Manganese diffusing interstitially in Mn$_2$CoSn$_3$Se$_7$ in P2/c (ion charge: 1, path: the easiest) was studied in ML-r²SCAN on a learned potential's paths, where its migration barrier equals 0.83 eV.